A fitted model's guesses (not first-principles results).

According to ML-HSE06+D3, Ba<sub>2</sub>CoO<sub>4</sub> in Cmcm, No. 63 has a predicted energy gap of 3.14 eV.

At the ML model of a dielectric-dependent hybrid + spin-orbit coupling level, the β-Al<sub>0.25</sub>In<sub>0.25</sub>Ga<sub>1.5</sub>O<sub>3</sub>/β-(Al<sub>x</sub>Ga<sub>1−x</sub>)<sub>2</sub>O<sub>3</sub> (x = 0.375) interface on β-Al<sub>0.25</sub>In<sub>0.25</sub>Ga<sub>1.5</sub>O<sub>3</sub>(010) (remark: this method failed a lab check) shows a barrier height for electrons going from β-Al<sub>0.25</sub>In<sub>0.25</sub>Ga<sub>1.5</sub>O<sub>3</sub> to β-Al<sub>0.75</sub>Ga<sub>1.25</sub>O<sub>3</sub> of 0.73 eV.